| Crystal | Space group | Theory | Remark | Estimated bandgap energy [eV] |
|---|---|---|---|---|
| Rb4ThS4 | C2/m | ML-HSE06 | - | 3.1 |
| Ba3Hf3Se2BrF18 | C2/c, No. 15 | ML-HSE06 | - | 1.7 |
| NaLiBe3O4 (sodium lithium beryllium oxide) | I4/m, No. 87 | ML-HSE06 | - | 7.3 |
| NiZnF4 (nickel zinc fluoride) | Pnma, No. 62 | ML-HSE06 | - | 5.8 |
| Bi2TeO6 | P2_12_12_1, No. 19 | ML-HSE06 | - | 4.1 |
| Rb15Na2Pu15Cu3Te40 | Cm, No. 8 | ML-HSE06 | - | 0.1 |
| Bi2Al4O9 (bismuth aluminum oxide) | Pbam, No. 55 | ML-evGW0 | - | 5.0 |
| K2Th2Se5 (potassium thorium selenide) | Cmcm, No. 63 | ML-HSE06 | - | 2.5 |
| RbAg2CdCl8 (rubidium silver cadmium chloride) | P2/m, No. 10 | ML-HSE06 | - | 0.2 |
| DyAgZnP2 (dysprosium silver zinc phosphide) | P2/m, No. 10 | ML-HSE06 | 4f levels left out | 0.6 |
| KInGe | Pnma | ML-HSEsol | - | 0.3 |
| C10H14O3Mg2 | P2_1, No. 4 | ML-HSE06 | - | 5.3 |
| Ca6Sn7Ta(BO3)14 | R-3, No. 148 | ML-HSE06 | - | 1.1 |
| La11Mn12S36 (lanthanum manganese sulfide) | P1, No. 1 | ML-HSE06 | - | 0.4 |
| Pb3MnCl8 (lead manganese chloride) | R-3m, No. 166 | ML-HSE06 | - | 4.0 |
| Mg2InSbO6 | R3, No. 146 | ML-DD-RSH-CAM with spin-orbit coupling | - | 5.7 |